Estimates, from a fitted model

The ML-estimated bulk modulus of CaGe9Fe2 (P6/mmm, #191) is generally given as 83 GPa.